Machine-learning estimates, not calculations

1. 4H-SiC, Cu_i-F_i pair: ML-estimated HSE06 binding energy (Fermi level at the conduction band's bottom) 0.01 eV
2. polar orthorhombic HfO2, Ca on Hf's site next to Zr on Hf's site: ML-predicted HSE06 Fermi-level-dependent binding energy at mid-gap 0.04 eV
3. wurtzite GaN, C substituting for Ga paired with Mo substituting for Ga: ML-estimated HSE06 association energy for C_Ga(+1) + Mo_Ga(0) → C_Ga–Mo_Ga(+1) 0.61 eV
4. monoclinic ZrO2, C_Zr-P_Zr pair: estimated HSE06 pair binding energy at total charge +2 1.16 eV
5. α-quartz SiO2, Y on the Si sublattice paired with substitutional Mg on the Si site at nearest-neighbour distance: estimated HSE06 fixed-charge binding energy (q = 0) 2.99 eV